These calculated values have been blurred a little, so none is exact.

Method: approximate r2SCAN; property: valence band step from In<sub>0.5</sub>Ga<sub>0.5</sub>As to In<sub>0.5</sub>Al<sub>0.5</sub>As; structure: the In<sub>0.5</sub>Al<sub>0.5</sub>As/In<sub>0.5</sub>Ga<sub>0.5</sub>As(001) interface; value: about -0.3 eV.
Next is P substituting for Si in plane 5 (site 3, 4 Si neighbors) at the a-Ti<sub>0.50</sub>Si<sub>0.50</sub>/Si interface, wide sample 3, where approximate r²SCAN (VASP, unrelaxed) puts the E<sub>seg</sub> (bulk → site) at about -0.32 eV.
Property: n-type Schottky barrier height; system: 1L GaTe/IrO<sub>2</sub> (110) (remark: this method failed a lab check: a barrier's change between two contacts, against spectra); approximate r²SCAN+rVV10 with HSE06 band edges value: about 1.2 eV.
System: the B–Sc complex (B<sub>C</sub>–Sc<sub>Si</sub>) in 4H-silicon carbide (remark: B_C–Sc_Si can rearrange into a lower defect); functional: approximate r2SCAN; minimum computed energy of the pair at 4.4 Å relative to the pair at its shortest separation (total charge -2): -0.6 eV.
If you need the dopant–vacancy binding energy (positive for a bound pair) for migration of the Nb<sub>Ni</sub>–Vac<sub>Ni</sub> pair in fcc nickel, approximate r2SCAN gives about 0.23 eV.
The approximate HSE06 + SOC value of the conduction band step from the first layer to the second layer for the Al<sub>x</sub>Ga<sub>1−x</sub>Sb (x = 0.5625)/Al<sub>x</sub>Ga<sub>1−x</sub>Sb (x = 0.75) heterojunction grown on InAs(110) is about 0.04 eV.
Evaluating the minimum computed energy of the pair at 4.03 Å relative to the pair at its shortest separation (total charge +2) for F on O's site next to Ge on In's site in bixbyite In2O3 (Ia-3) with approximate r2SCAN gives -0.11 eV.
With approximate HSE06, the three-dimensional migration energy for migration of the O<sub>Si</sub>–Vac<sub>Si</sub> pair in diamond-cubic silicon (q=-1, unpaired electrons: 1) (remark: The program warned of excitonic_instability at the lowest form or on the highest hop, so an electronic state may not be the lowest; In HSE06 the form with 3 unpaired electrons is 0.09 eV lower, and its own barrier is 2.28 eV) is 2.16 eV.
The approximate r2SCAN data give the pair binding energy (energy cost of separating the pair) for B<sub>Mg</sub>′′ + F<sub>O</sub><sup>•</sup> → (B<sub>Mg</sub>-F<sub>O</sub>)′ for the B–F complex (B<sub>Mg</sub>–F<sub>O</sub>) in B1 magnesium oxide (remark: B_Mg–F_O can rearrange into a lower defect; some electrons of B_Mg(-2) may be the host's own) as 2.10 eV.
